Properties predicted by machine learning for real and hypothetical materials:

## a-Si₂₇.₅Ba₈.₇O₆₃.₈
ML-r²SCAN+rVV10 results
remark: a learned potential made the glass
density: 3.23 g cm⁻³

## NiZrMoCo metallic glass (atomic ratio Ni:Zr:Mo:Co = 54:27:10:9)
ML-DFT (r2SCAN) results
remark: a learned potential made the glass
density: 8.38 g cm⁻³

## a-Y₃₆.₈La₃.₂O₆₀
ML-r²SCAN+rVV10 results
remark: a learned potential made the glass
density: 5.18 g cm⁻³

## a-Si₂₄.₆Nb₃Ti₃B₂.₇O₆₆.₇
ML-r²SCAN+rVV10 results
remark: a learned potential made the glass
density: 2.46 g cm⁻³

## amorphous Sr70Mn20Mg10 oxynitride with 46% N
ML-r²SCAN+rVV10 results
remark: a learned potential made the glass
density: 4.42 g cm⁻³

## CoFeTiB metallic glass (atomic ratio Co:Fe:Ti:B = 37:21:13:29)
ML-DFT (r2SCAN) results
remark: a learned potential made the glass
density: 7.12 g cm⁻³

## amorphous Al42Mg37Ti21 oxide
ML-r²SCAN+rVV10 results
remark: a learned potential made the glass
density: 3.25 g cm⁻³

## a-Al₁₂.₉La₁₁Zr₁₀.₆B₃.₄O₆₂.₁
ML-r²SCAN+rVV10 results
remark: a learned potential made the glass
density: 4.88 g cm⁻³

## a-CoFeNbN (atomic ratio Co:Fe:Nb:N = 47:30:7:16)
ML-DFT (r2SCAN) results
remark: a learned potential made the glass
density: 7.99 g cm⁻³

## a-Hf₂₀.₂B₁₂.₈Sr₃.₇O₆₃.₃
ML-r²SCAN+rVV10 results
remark: a learned potential made the glass
density: 6.75 g cm⁻³

## a-Sn₁₄.₆In₈.₃Si₈Ge₃.₈O₆₅.₃
ML-r²SCAN+rVV10 results
remark: a learned potential made the glass
density: 5.43 g cm⁻³

## a-Si₁₈.₈Y₁₀.₉Al₆.₅O₆₃.₈
ML-r²SCAN+rVV10 results
remark: a learned potential made the glass
density: 3.39 g cm⁻³

## a-Si–Al–Ba–O–N (25.9 at.% Si, 10.2 at.% Al, 3.1 at.% Ba, 41.9 at.% O and 18.8 at.% N)
ML-r²SCAN+rVV10 results
remark: a learned potential made the glass
density: 3.03 g cm⁻³

## a-Ta₂₅.₃Si₃.₈O₇₀.₉
ML-r²SCAN+rVV10 results
remark: a learned potential made the glass
density: 6.79 g cm⁻³

## amorphous Ge32P13Te47S8
ML-r²SCAN+rVV10 results
remark: a learned potential made the glass
density: 4.91 g cm⁻³

## a-Ga₃₃.₅Hf₅.₄O₆₁.₁
ML-r²SCAN+rVV10 results
remark: a learned potential made the glass
density: 5.95 g cm⁻³